- SrCa2Sb2 in P-3m1: ML-DFT-HSE06 electronic dipole polarizability 28.5 Å³ per formula unit
- CaPbF4 in P4/mmm: ML-DFT-HSE06 electronic dipole polarizability 7.8 Å³ per formula unit
- CrF₄Li in P2₁/c: ML-r2SCAN+U and HSE06 electronic dipole polarizability 4.69 Å³ per formula unit
- In₄S₇Sr in Pmmn: ML-r2SCAN and r2SCAN+rVV10 electronic dipole polarizability 44.0 Å³ per formula unit
- B₂KO₆Ta in R3̄: ML-DFT-r2SCAN electronic dipole polarizability 12.7 Å³ per formula unit
- Be4Se5S5 in P21/m: ML-r2SCAN and r2SCAN+rVV10 electronic dipole polarizability 46.4 Å³ per formula unit
- O₂SSc₂ in R3̄m: ML-r2SCAN and r2SCAN+rVV10 electronic dipole polarizability 9.8 Å³ per formula unit
- Hg₃La₂Rb₂S₈ in P1̄: ML-DFT-HSE06 electronic dipole polarizability 52.1 Å³ per formula unit
- GeO₁₂Sb₂Ta₂ in P2₁/m: ML-DFT-HSE06 electronic dipole polarizability 24.5 Å³ per formula unit
- Na3InB4O9 in P21/m: ML-DFT-r2SCAN electronic dipole polarizability 15.4 Å³ per formula unit
- F₄GaNa in P3₁12: ML-r2SCAN+U and HSE06 electronic dipole polarizability 4.34 Å³ per formula unit
- O₆SiSr₂Ti in P2₁: ML-DFT-HSE06 electronic dipole polarizability 14.3 Å³ per formula unit
- BF₄Pd in Pmn2₁: ML-DFT-HSE06 electronic dipole polarizability 7.0 Å³ per formula unit
- Ba₅FeSb₃ in Amm2: ML-DFT-HSE06 electronic dipole polarizability 59.1 Å³ per formula unit
- K₂S₂SeSi in P1̄: ML-DFT-HSE06 electronic dipole polarizability 18.1 Å³ per formula unit
- Rb2SiF6 in Fm-3m: ML-DFT-HSE06 electronic dipole polarizability 7.7 Å³ per formula unit